Formula & Symmetry & Method & Result \\
\hline
Si$_{0.85}$Al$_{0.15}$O$_x$ glass & - & an ML model of a learned potential & mass per unit volume 2.2 g cm⁻³ \\
Th$_4$V$_9$Fe$_6$Rh$_3$C$_5$ & Fd-3m & ML-DFT-PBEsol & resistivity ρ at 300 K 153 μΩ·cm \\